Sc2Sn [P-62m] / ML-r2SCAN / reflectance at 650 nm 50.5 %
TiNb5Co6 [#20] / ML-r2SCAN / reflectance at 650 nm 54.8 %
Ti2Zn2Co4Ir3Au2 [#186] / ML-r2SCAN / reflectance at 650 nm 58.7 %
SrPt [Cmmm] / ML-r2SCAN / reflectance at 650 nm 41.3 %
ScZrSe [P4/nmm] / ML-r2SCAN / reflectance at 650 nm 45.8 %
Sr3In8Fe7Ni3Au3 [Cmmm] / ML-r2SCAN / reflectance at 650 nm 58.2 %
CaZn2 [#227] / ML-r2SCAN / reflectance at 650 nm 79.3 %
TaMo3Te2Se4S2 [P3m1] / ML-r2SCAN+rVV10 / reflectance at 650 nm 39.2 %
CrGe [P213] / ML-r2SCAN / reflectance at 650 nm 50.7 %
La4Ni2O9 [#162] / ML-r2SCAN+U / reflectance at 650 nm 12.6 %
YRuSi3 [#107] / ML-r2SCAN / reflectance at 650 nm 57.7 %
Sc4Nb8CSe2S9 [#65] / ML-r2SCAN / reflectance at 650 nm 47.4 %
Ca2Zn3Ga [#47] / ML-r2SCAN / reflectance at 650 nm 71.9 %
ScTaIr2 [#123] / ML-r2SCAN / reflectance at 650 nm 48.5 %
CaZnGa2PtAu [#129] / ML-r2SCAN / reflectance at 650 nm 72.5 %
Y2Pd2Pt4Fe [I4/mmm] / ML-r2SCAN / reflectance at 650 nm 56.3 %